Estimated by a model fitted to DFT

trigonal La2O3(01-11) with a ZrSi2(001) overlayer was studied in ML-predicted r2SCAN+rVV10 (remark: this method failed a lab check: work of separation), where its interface separation energy equals 1.42 J m-2.
Fm-3m CsF(100) on Fm-3m NaI(100) was studied in ML-predicted r2SCAN+rVV10, where its interface separation energy equals 0.26 J m-2.
Within ML-predicted r2SCAN+rVV10, MnTiO3(0001) with an AlTi4N3(0001) overlayer (remark: this method failed a lab check: work of separation) is found to have an interface separation energy of 3.45 J m-2.
Within ML-predicted r2SCAN+rVV10, Tl2PtCl6(111) with a MnIr(110) overlayer (remark: this method failed a lab check: work of separation) is found to have an interface separation energy of 1.41 J m-2.
Within ML-predicted r2SCAN+rVV10, Fe(110) deposited on FeB-structured TiB(210) (remark: this method has passed no lab check, and failed one on pairs that react) is found to have a work of interfacial separation per unit area of 4.46 J m-2.
Pnnm Pd2B(101) on P6/mmm SrPd5(10-10) was studied in ML-predicted r2SCAN+rVV10, where its interface separation energy equals 3.62 J m-2.
Within ML-predicted r2SCAN+rVV10, R32 Ni3Se2(10-11) on Im-3m W(100) is found to have an interface separation energy of 3.37 J m-2.
CuMnAs(100) with a NiB(111) overlayer was studied in ML-predicted r2SCAN+rVV10, where its interface separation energy equals 2.51 J m-2.
Within ML-predicted r2SCAN+rVV10, TiAl(101) with a CuAu3(100) overlayer is found to have an interface separation energy of 3.62 J m-2.
Within ML-predicted r2SCAN+rVV10, P63/mmc Re(10-11) on Pm-3m ScAl3(111) is found to have an interface separation energy of 4.63 J m-2.
NbSi2(10-10) with a PdSb2(100) overlayer was studied in ML-predicted r2SCAN+rVV10, where its interface separation energy equals 2.13 J m-2.
MnAs(10-10) with a NdHg(110) overlayer was studied in ML-predicted r2SCAN+rVV10, where its interface separation energy equals 1.76 J m-2.
Within ML-predicted r2SCAN+rVV10, P63/mmc Ti2GaC(0001) on Fd-3m Si(100) (remark: this method failed a lab check: work of separation) is found to have an interface separation energy of 3.87 J m-2.
Within ML-predicted r2SCAN+rVV10, RbAlF4(001) with a PdCoO2(0001) overlayer (remark: this method failed a lab check: work of separation) is found to have an interface separation energy of 0.41 J m-2.
Au(110) with an YP(100) overlayer was studied in ML-predicted r2SCAN+rVV10, where its interface separation energy equals 1.66 J m-2.
Within ML-predicted r2SCAN+rVV10, AgMg(110) deposited on Si3N4(10−10) (β-silicon nitride type) (remark: this method failed its lab check) is found to have a work of interfacial separation per unit area of 1.7 J m-2.
Within ML-predicted r2SCAN+rVV10, TaGe2(10-10) with a Fe2B(001) overlayer is found to have an interface separation energy of 3.64 J m-2.
Rb2TeCl6(111) with a Dy(0001) overlayer was studied in ML-predicted r2SCAN+rVV10 (remark: this method failed a lab check: work of separation), where its interface separation energy equals 1.79 J m-2.
SrCO3(001) with a VTc(100) overlayer was studied in ML-predicted r2SCAN+rVV10 (remark: this method failed a lab check: work of separation), where its interface separation energy equals 1.43 J m-2.
ThSe2(100) with a MgPd(110) overlayer was studied in ML-predicted r2SCAN+rVV10 (remark: this method failed a lab check: work of separation), where its interface separation energy equals 1 J m-2.
Within ML-predicted r2SCAN+rVV10, Cmc21 SrBi2Ta2O9(100) on Cmc21 Bi2SiO5(100) is found to have an interface separation energy of 2.79 J m-2.
Within ML-predicted r2SCAN+rVV10, CaMg2Sb2(0001) with a Pd(100) overlayer (remark: this method failed a lab check: work of separation) is found to have an interface separation energy of 2.45 J m-2.
Ta(110) with a Sb(01-15) overlayer was studied in ML-predicted r2SCAN+rVV10, where its interface separation energy equals 2.59 J m-2.
Within ML-predicted r2SCAN+rVV10, Pb(111) deposited on SiO2(100) (rutile type) (remark: this method failed a lab check: a work of adhesion's change between two substrates) is found to have a work of interfacial separation per unit area of 0.37 J m-2.
Within ML-predicted r2SCAN+rVV10, Fm-3m NaBr(100) on F-43m TbNiSb(100) is found to have an interface separation energy of 0.5 J m-2.
Cmcm BaPdS2(010) on Fm-3m TmN(100) was studied in ML-predicted r2SCAN+rVV10, where its interface separation energy equals 0.71 J m-2.
CuPd(110) deposited on anti-CdI2-structured Nb2C(0001) was studied in ML-predicted r2SCAN+rVV10 (remark: this method has passed no lab check, and failed one on pairs that react), where its work of interfacial separation per unit area equals 4.65 J m-2.
Within ML-predicted r2SCAN+rVV10, HfTe5(010) with a Hf5Ge3(0001) overlayer is found to have an interface separation energy of 1.74 J m-2.
Within ML-predicted r2SCAN+rVV10, Cd(0001) deposited on Sn-terminated 211 MAX-structured Ti2SnC(0001) (remark: this method has passed no lab check, and failed one on pairs that react) is found to have a work of interfacial separation per unit area of 1.18 J m-2.
Within ML-predicted r2SCAN+rVV10, NiB(010) with an In(110) overlayer is found to have an interface separation energy of 1.88 J m-2.
Within ML-predicted r2SCAN+rVV10, R-3m LiPb(10-11) on P4/mmm TaRu(110) is found to have an interface separation energy of 2.4 J m-2.
Within ML-predicted r2SCAN+rVV10, Si3Ge(110) [diamond structure (100)] with a CoAl2O4(100) overlayer is found to have an interface separation energy of 2.69 J m-2.